Estimates, from a fitted model

For each compound: ML-estimated modulus of compression [GPa]; ML-estimated Debye temperature Θ_D [K]; ML-estimated shear modulus [gigapascals]; ML-estimated thermal expansion coefficient [10⁻⁶/K]; ML-estimated enthalpy of formation from the elements [eV/atom]
Ni0.53Cr0.47 189 530 106 12 0.01
ZrTiInN 158 430 85 9 -1.16
TbSb4 (P4/mbm) 52 200 24.2 14 -0.51
calcium iron hydride (Ca2FeH6) 62 580 47.8 16 -0.57
silver hydride (AgH) 55 230 19.0 25 0.19
TlPb2Br5 18.8 110 8.4 32 -0.97
NaMg2CdF7 (Fd-3m) 75 420 34.2 16 -3.30
Ti3Pd2Br 115 270 41.0 13 -0.68